Estimates for ideal, clean interfaces

We ran ML-predicted r2SCAN+rVV10 on PbSe(100) covered by ScPt(110) (remark: this method failed a lab check: work of separation) and found that its work per unit area to separate the interface into two free surfaces is 1.42 J/m2.

We ran ML-predicted r2SCAN+rVV10 on Pt(100) covered by ScSe(100) and found that its work per unit area to separate the interface into two free surfaces is 3.59 J/m2.

When Im-3m Mo(110) on P-3m1 SnS2(0001) is calculated with ML-predicted r2SCAN+rVV10 (remark: this method failed a lab check: work of separation), the work per unit area to separate the interface into two free surfaces is 3 J/m2.

We ran ML-predicted r2SCAN+rVV10 on Pm-3m HfIr3(110) on I4/mmm TiAl3(112) and found that its work per unit area to separate the interface into two free surfaces is 5.01 J/m2.

We ran ML-predicted r2SCAN+rVV10 on Au(001) bonded to NbN(110) (remark: this method has passed no lab check, and failed one on pairs that react) and found that its reversible work per unit area to separate the interface into two free surfaces is 2.54 J/m2.

We ran ML-predicted r2SCAN+rVV10 on Dy(10-10) covered by LaSn3(100) and found that its work per unit area to separate the interface into two free surfaces is 2.19 J/m2.

When TaB(001) covered by Cu3Al(001) is calculated with ML-predicted r2SCAN+rVV10, the work per unit area to separate the interface into two free surfaces is 4.27 J/m2.

We ran ML-predicted r2SCAN+rVV10 on Pa-3 CuS2(100) on I41/a BaWO4(001) (remark: this method failed a lab check: work of separation) and found that its work per unit area to separate the interface into two free surfaces is 0.56 J/m2.

When P63/mmc Zr(10-11) on Pmmn Ag3Sn(001) is calculated with ML-predicted r2SCAN+rVV10, the work per unit area to separate the interface into two free surfaces is 2.88 J/m2.

We ran ML-predicted r2SCAN+rVV10 on LuS(100) covered by In(001) and found that its work per unit area to separate the interface into two free surfaces is 1.11 J/m2.

We ran ML-predicted r2SCAN+rVV10 on Ti2AlN(0001) covered by Pd3B(001) and found that its work per unit area to separate the interface into two free surfaces is 4.6 J/m2.

We ran ML-predicted r2SCAN+rVV10 on ScAlN2(100) [wurtzite (11-20)] covered by InTe(111) (remark: this method failed a lab check: work of separation) and found that its work per unit area to separate the interface into two free surfaces is 0.9 J/m2.